Sr10Sn6F [I-42m] | ML-DFT (r2SCAN) | bulk modulus: 30.9 GPa
La2Ti12AlGe5 [P21/m] | ML-DFT (r2SCAN) | bulk modulus: 102 GPa